Estimated by a model fitted to DFT

[ML-estimated r2SCAN+rVV10] RuAl(100) [Pm-3m] on top of RbSmO2(10-14) [R-3m] (remark: this method failed a lab check: work of separation): work per unit area to separate the interface into two free surfaces = 1.57 J/m²
[ML-estimated r2SCAN+rVV10] MoTe2(001) [P2_1/m] on top of LiC(011) [Immm] (remark: this method failed a lab check: work of separation): work per unit area to separate the interface into two free surfaces = 0.33 J/m²
[ML-estimated r2SCAN+rVV10] Pd4Se(001) [P-42_1c] on top of Sc4C3(110) [I-43d] (remark: this method failed a lab check: work of separation): work per unit area to separate the interface into two free surfaces = 3.69 J/m²
[ML-estimated r2SCAN+rVV10] PbTiO3(100) [Pm-3m] on top of TlBr(100) [Pm-3m]: work per unit area to separate the interface into two free surfaces = 0.51 J/m²
[ML-estimated r2SCAN+rVV10] I4/mcm W2B(001) on R-3 BiI3(0001) (remark: this method failed a lab check: work of separation): work per unit area to separate the interface into two free surfaces = 1.2 J/m²
[ML-estimated r2SCAN+rVV10] Pd3Te2(010) [Cmcm] on top of ScB2(0001) [P6/mmm]: work per unit area to separate the interface into two free surfaces = 3.3 J/m²
[ML-estimated r2SCAN+rVV10] Pm-3m Ba3SnO(100) on Pm-3m Fe4N(100): work per unit area to separate the interface into two free surfaces = 1.85 J/m²
[ML-estimated r2SCAN+rVV10] VH2(111) [Fm-3m] on top of Ac(110) [Fm-3m]: work per unit area to separate the interface into two free surfaces = 1.51 J/m²